# Properties predicted by machine learning for materials that may not exist (not calculations)

| Formula | Symmetry | Theory | ρ(300 K) [μΩ cm] |
|---|---|---|---|
| monoclinic GaRhYSb3 | C2/m, no. 12 | ML-r2SCAN meta-GGA | 69 |
| cubic Pd2Ti4N | Fd-3m, no. 227 | ML-r2SCAN meta-GGA | 137 |
| rhombohedral Ir2RhZr4 | R-3m, no. 166 | ML-r2SCAN meta-GGA | 24.9 |
| trigonal Rh5Co | P-3m1, no. 164 | ML-r2SCAN meta-GGA | 11.5 |
| GdCoAl | P-62m | ML-DFT (PBEsol) | 76 |
| BiCu4P2 | P42/mnm | ML-r2SCAN meta-GGA | 22.5 |
| orthorhombic LaCuB2 | Cmcm, no. 63 | ML-DFT (PBEsol) | 36.7 |
| CsPb12 | I4/mmm | ML-r2SCAN meta-GGA | 109 |